Values estimated by a neural network for materials that may not exist:

Calculations on NiGeO3 (R-3) with ML-r2SCAN+U shifted to the HSE06 gap yield a n at 589 nm of 2.01.
With ML-r2SCAN+rVV10, we obtain for ordered RaSe0.5S0.5 (No. 166) a mean vibrational frequency of 103 cm^-1.
Calculations on the (112) surface of Pd2AgGaSe4 (I-42m) (from the bulk band edges) with ML-HSE06 yield an E_vac − E_CBM of 4.94 eV.
With ML-r2SCAN, we obtain for NiCo2Au (No. 187) a reflectivity at 550 nm of 67.1 %.
With ML-r2SCAN, we obtain for silver trifluoride (No. 33) an isochoric specific heat capacity (298 K) of 0.516 J/(g K).
Calculations on a R-3c AlF3(10-14)/I-42d CuGaTe2(110) junction with ML-r2SCAN+rVV10 yield a dipole-induced potential shift at the interface of 1.65 eV.
Calculations on Ca2YScV14O40 (No. 5) with ML-r2SCAN yield a rate of change of the band gap with pressure of 12 meV/GPa.
With ML-r2SCAN, we obtain for HfAu2 (No. 129) an absorption cross section per unit volume of a small sphere in water from 400 to 700 nm of 11.7 μm²/μm³.